Y4ZnPd (P4/mmm) | ML-DFT (r2SCAN) | (ρλ)_max (worst transport axis) 54 ×10⁻¹⁶ Ω m²
Sc8CoPt16Rh (P-6m2) | ML-DFT (r2SCAN) | (ρλ)_max (worst transport axis) 33.0 ×10⁻¹⁶ Ω m²
Ba4Rh2Si (Cm) | ML-DFT (r2SCAN) | (ρλ)_max (worst transport axis) 84 ×10⁻¹⁶ Ω m²
La3WAl3Ge2 (P212121) | ML-DFT (r2SCAN) | (ρλ)_max (worst transport axis) 67 ×10⁻¹⁶ Ω m²
MgNi5Ga4 (P4/mmm) | ML-DFT (r2SCAN) | (ρλ)_max (worst transport axis) 10.0 ×10⁻¹⁶ Ω m²
Zr9Re4P (P63/mmc) | ML-DFT (r2SCAN) | (ρλ)_max (worst transport axis) 35.5 ×10⁻¹⁶ Ω m²
Th6Ti4VCd7Ir5 (P4/mmm) | ML-DFT (r2SCAN) | (ρλ)_max (worst transport axis) 57 ×10⁻¹⁶ Ω m²
Mn8Si (I4/mmm) | ML-DFT (r2SCAN) | (ρλ)_max (worst transport axis) 20.3 ×10⁻¹⁶ Ω m²
Sr6Hf2Zn4Co3C4 (P42/mnm) | ML-DFT (r2SCAN) | (ρλ)_max (worst transport axis) 89 ×10⁻¹⁶ Ω m²
Au2Ni2Ga (Immm) | ML-DFT (r2SCAN) | (ρλ)_max (worst transport axis) 13.5 ×10⁻¹⁶ Ω m²
Tb2Fe2Si2C (C2/m) | ML-DFT (r2SCAN) | (ρλ)_max (worst transport axis) 74 ×10⁻¹⁶ Ω m²
Sr8Rh2O (C2/m) | ML-r2SCAN+rVV10 | (ρλ)_max (worst transport axis) 49.5 ×10⁻¹⁶ Ω m²